# A fitted model's guesses for possibly hypothetical materials (not simulated directly)

Compound & Symmetry & Case & Method & Remark & Result \\
\hline
InxGa1−xSb (x = 0.3125)/Al0.6875Ga0.3125As0.25Sb0.75 heterojunction, (001) orientation, at the in-plane lattice constant of GaSb & - & - & ML-HSE06 with spin–orbit coupling & - & estimated energy gap of In0.3125Ga0.6875Sb 0.366 eV \\
Cmcm ScGe(111) on Pmc21 ScAlN2(010) [wurtzite (10-10)] & - & - & ML-r2SCAN+rVV10 & - & shortest film–substrate distance 2.04 angstrom \\
Rb6Li3In2BP6 & P-1 & - & ML-r2SCAN+rVV10 & - & splitting of the top two valence bands 0.013 eV \\
Cu2CoSiSe4 & I-42m & - & ML-r2SCAN & - & F_vib including zero-point energy at 298 K -22 meV/atom \\
GaOF & P4/nmm & native F interstitial (F_i), at the allowed chemical potentials that minimize its formation energy & ML-r2SCAN+rVV10 with HSE06 band edges & further charges may be stable & defect formation energy of the -1 charge state for EF at the valence band edge 5.45 eV \\
EuSnCl7 & P21 & - & ML-r2SCAN & - & F_vib including zero-point energy at 200 K -0.3 meV/atom \\
TaWAg6 & P-6m2 & - & ML-r2SCAN & - & highest plasma frequency ωp in any direction 5.10 eV \\
Sc3WRe5 & R-3m & - & ML-r2SCAN & - & 11 component of the elastic stiffness tensor in Voigt notation 339 GPa \\
KRaH3 & Pm-3m & - & ML-r2SCAN shifted to the HSE06 gap & - & lowest photon energy with direct absorption coefficient α_dir ≥ 10 μm⁻¹ 4.12 eV \\
Na2SeBr6 & R-3 & - & ML-r2SCAN+rVV10 & - & splitting of the top two valence bands 0.124 eV \\
GaSb/In0.25Al0.4375Ga0.3125As0.3125Sb0.6875 heterojunction, (001) orientation, at the in-plane lattice constant of In0.0625Ga0.9375As & - & - & ML-HSE06 with spin–orbit coupling & - & estimated energy gap of GaSb 0.498 eV \\
ZnPd5N & P4/mmm & - & ML-r2SCAN & - & calculated density 10.4 g/cc \\
ordered MnTe0.5Se0.5 & R3m & - & ML-r2SCAN+rVV10 and r2SCAN & - & maximum k_t² 0.19 % \\
LiMnSO6 & P312 & - & ML-r2SCAN & - & degree of spin polarization of the current 100 % \\
ScNiMo2O8 & P1 & - & ML-r2SCAN & - & estimated V(dE_g/dV) 1.74 eV \\
ordered Mg0.5Cd0.5Sb2 & P21 & Se atom occupying a Sb lattice site (Se_Sb), at the allowed chemical potentials that minimize its formation energy & ML-r2SCAN+rVV10 with HSE06 band edges & further charges may be stable & defect formation energy of the 0 charge state for EF at the valence band edge 1.73 eV \\
NbIrAl & P-62m & - & ML-r2SCAN & - & 12 component of the elastic stiffness tensor in Voigt notation 161 GPa \\
amorphous Co46P31B23 & - & - & ML-r2SCAN & a learned potential made the glass & mean coordination number 9.3 \\
Ac2SrBr6 & R3 & - & ML-r2SCAN with spin–orbit coupling & - & spin-orbit-induced spin splitting in the valence band 9.06 meV \\
SrIr3Ga5 & Pcca & - & ML-r2SCAN & - & imaginary part of the interband dielectric function at 2 eV 16.5 \\
Sr2H2Se & P-3m1 & - & ML-r2SCAN with spin–orbit coupling & - & SOC-induced conduction-band spin splitting 0.0 meV \\
ordered RhAl0.5Ga0.5 & Fm-3m & - & ML-r2SCAN & - & mean atomic volume 13.3 Å³ per atom \\
Sc2Mo2Ge2C & C2/m & - & ML-r2SCAN & - & imaginary part of the dielectric function at 633 nm 20.6 \\
RbMgPSe4 & P21/m & - & ML-r2SCAN+rVV10 shifted to the HSE06 gap & - & ideal solar cell efficiency η (thickness L = 0.5 μm, direct absorption) 6.3 % \\
RhW & Cmmm & - & ML-r2SCAN & - & r.m.s. Fermi speed 6.55 ×10⁵ m/s \\
Ca3Al4CoSi4Ni & I4/mmm & - & ML-r2SCAN & - & colour parameter L* 75.0 \\
Y3ScC2S2 & P3m1 & - & ML-r2SCAN shifted to the HSE06 gap & - & refractive index perpendicular to the c axis at 589 nm 3.38 \\
Nb12SnAl3 & Pmmm & - & ML-r2SCAN & - & imaginary part of the interband dielectric function at 0.5 eV 117 \\
NiAg8 & Cmme & - & ML-r2SCAN & - & solar absorptance αs (opaque) 20.1 % \\
LiH2C5O4 & P-1 & - & ML-r2SCAN shifted to the HSE06 gap & - & Δn(589 nm) 0.41 \\
Pb5Ir3F19 & I4cm & - & ML-r2SCAN & - & Debye temperature (ΘD) 205 K \\
Mg2Zn3Au4 & C2/m & - & ML-r2SCAN & - & solar absorptance αs (opaque) 19.9 % \\